{"formula": "film of TiSi2 (021) (Cmcm) on Sc2Te3 (001) (Fddd)", "xc": "ML-r2SCAN+rVV10 with HSE06 band edges", "remark": "this method failed a lab check", "n-type Schottky barrier height [eV]": 0.2}